# Neural-network predictions for materials that may not exist (not first-principles results)

formula & space group & case & functional & work function [eV] \\
\hline
Ag$_{4}$VO$_{4}$(110) slab & I-4 & - & ML-r²SCAN+U+rVV10 & 4.85 \\
Sr5In4Sn6PPt & P1 & (1-20) surface & ML-r²SCAN+rVV10 & 3.70 \\